Surrogate-model predictions

3C-SiC, vanadium interstitial migration, neutral / ML-r²SCAN / migration barrier: 2.02 eV
CdTe (space group F-43m), N migration by the interstitial mechanism, zinc-blende, charge +1 / surrogate HSE / migration barrier: 1.02 eV
zinc-blende GaSb, W–vacancy pair moving on the Ga sublattice, neutral / estimated HSE / migration barrier: 2.03 eV
anatase TiO2, I interstitial migration, +1 charge state / ML-estimated HSE / migration barrier: 1.07 eV
rock-salt MgO, Cl interstitial migration, -1 charge state / estimated r²SCAN / migration barrier: 1.48 eV
wurtzite GaN, Ag interstitial migration, +1 charge state / ML-predicted r²SCAN / migration barrier: 0.72 eV
corundum Al2O3, Mo interstitial migration, neutral / ML-estimated r²SCAN / migration barrier: 2.54 eV
HfO2 (space group Pca21), I migration by the vacancy mechanism, polar orthorhombic, on O's site, paired with a vacancy of O, charge +1 / ML-predicted r²SCAN / migration barrier: 3.1 eV